Estimates from a network trained on simulations for real and hypothetical materials:

Crystal, Symmetry, Theory, Electronic permittivity
FeI3Tl, "Pnma, #62", ML-HSE, 5.67